Estimates, from a fitted model

Columns: ML-estimated formation enthalpy [eV/atom]; ML-estimated bulk modulus [GPa]; ML-estimated volume per atom V₀ [Å³ per atom]
Tl₂S₃ is -0.24 24 25.8
SeAs3 is -0.05 35 23.1
Ba₃Zr₂RuO₉ is -3.14 160 14.09
Li₂CoF₄ is -2.83 66 10.44
Eu₀.₀₆Gd₀.₉₄CoO₂.₉₆₈ (Pnma) is -2.60 180 10.62
CsGd₆IO₁₂ is -3.18 110 16.00
K₂NaTe₂ is -1.05 18 36.3
MgSeO₃ is -1.89 90 11.65
Ti0.96Zn0.04C0.95 is -0.92 230 10.62
TeCr₂O₄ is -1.87 110 12.57
RbReS4 is -0.68 15 27.1
OsPt is 0.07 330 14.34
Y₄I₅ is -1.33 29 34.3
Ba2CaF6 (Immm) is -4.20 62 17.04
Mg₂Si₇O₁₆ (P-4b2) is -3.15 150 12.02
Ca₅Ir₃ is -0.32 70 24.1
Li₀.₉₅Ge₀.₀₅ is -0.04 14 20.6
Mo0.2Ga2.8Te6 (C2/m) is -0.34 24 31.1
V₆OsPt₂Ge₈ is -0.36 170 14.68
Bi2O2 is -1.03 72 17.99
MgH2WO5 is -2.04 56 11.20
GdSiBO₅ is -3.32 150 10.65
Cs₃FeO₃ is -1.62 33 23.6
EuTaO₄ is -3.44 170 12.57